Formula, Method, Remark, Predicted Tauc gap [eV]
amorphous As40Se31Ti29, ML-r2SCAN with HSE06's shift, a learned potential made the glass; this method failed a lab check, 1.60